Estimates from a network trained on simulations

With ML-r2SCAN+U, we obtain for Fe2Y4TeO12 (No. 147) (remark: without LO-TO splitting) a maximum zone-center phonon frequency (no LO-TO splitting) of 728 1/cm.
With an ML model of a dielectric-dependent hybrid + spin-orbit coupling, we obtain for SrHfO3/LaAl0.5Y0.5O3 on SrSnO3(001) (remark: this method failed a lab check) a CBO (second layer − the first layer) of 0.74 eV.
Calculations on the (100) surface of CuCo2Se4 (Fd-3m) with an ML model of the study of adsorption in HSE06+D4 (starting from r2SCAN's structures) yield a ΔE_ads of F (HSE06-D4) of 0.41 eV.
With ML-DFT-r2SCAN, we obtain for the (001) face of Ga2La2SrO7 (No. 139) an IP of 4.52 eV.
With ML-r2SCAN+D3, we obtain for amorphous As15Si9S52Se24 (remark: a learned potential made the glass) a predicted E_g excluding tail states of 2.09 eV.
With ML-DFT-HSE06, we obtain for Sm3Mg2Ir3WO14 (P21/c) (remark: 4f levels left out) a predicted bandgap of 2.63 eV.
With ML-DFT-HSE06, we obtain for Np2CrCa3O9 (No. 164) a predicted bandgap of 2.07 eV.
Calculations on the junction between Zn0.5Cd0.5S and Hg0.3125Zn0.6875S0.9375Se0.0625, (110) orientation, at the in-plane lattice constant of In0.75Ga0.25P with ML-HSE06 + spin-orbit coupling (remark: this method failed a lab check) yield a CBO (second layer − the first layer) of -0.36 eV.